trigonal EuLaLiF₆ [No. 143] was studied in ML-r2SCAN shifted to the HSE06 gap, where its refractive index for 589 nm light polarised normal to the c axis equals 1.62.
TiNiAl3 [Pnma] was studied in ML-r2SCAN, where its width of the energy range where the principal components of Re ε differ in sign equals 0.000 eV.
Within ML-r2SCAN, hexagonal In₂Al₂Hf₁₀SbC₄N₂ [No. 187] is found to have a 33 component of the elastic stiffness tensor in Voigt notation of 284 GPa.
Within ML-r2SCAN, monoclinic MnAsWO₇ [No. 14] is found to have an electron DOS effective mass of 2.9 mₑ.
tetragonal CaSb₂O₄ [No. 135] was studied in ML-r2SCAN, where its predicted hydrostatic deformation potential of the gap (dE_g/dlnV) equals 2.24 eV.
Within ML-r2SCAN, Y2PdGa16 [P-3m1] is found to have an interband ε2 at 1 eV of 75.
hexagonal Ni₄Co₂Fe₅CrHf [No. 194] was studied in ML-r2SCAN, where its 33 component of the elastic stiffness tensor in Voigt notation equals 325 GPa.
tetragonal Sn₇Cu₅(110) [No. 107] was studied in ML-r2SCAN, where its direction-averaged surface stress (tensile positive) equals 0.84 N/m.
Within ML-r2SCAN, EuCo2P2 [I4/mmm] is found to have an ωp,min of 3.23 eV.
Within ML-r2SCAN+rVV10, amorphous zirconium barium tantalum oxide (Zr₀.₇₅Ba₀.₁₅Ta₀.₁O₁.₉) (remark: a learned potential made the glass) is found to have an avg. CN of cations of 6.60.
monoclinic CdCa₅O₆(131) [No. 12] was studied in ML-r2SCAN, where its direction-averaged surface stress (tensile positive) equals 2.17 N/m.
In5CrRh6 [Immm] was studied in ML-r2SCAN, where its net spin moment equals 0.000 Bohr magnetons per atom.
rhombohedral SnRh₈Bi₃ [No. 160] was studied in ML-r2SCAN, where its R(633 nm) equals 66.5 %.
monoclinic Ge₁₃Cl₁₆O₄S₂ [No. 4] was studied in ML-r2SCAN+rVV10, where its mdh* equals 6.2 mₑ.
Sc2TiP3 [C2/m] was studied in ML-r2SCAN, where its 11 component of the elastic stiffness tensor in Voigt notation equals 211 GPa.
tetragonal AlInMnS₄ [No. 82] was studied in ML-r2SCAN+rVV10 and r2SCAN, where its h⁺ polaron binding energy equals 73 meV.